formula	functional	remark	formation energy E_f [eV/atom]
a-Ge4S57Se39	ML-r²SCAN+rVV10	a learned potential made the glass	0.07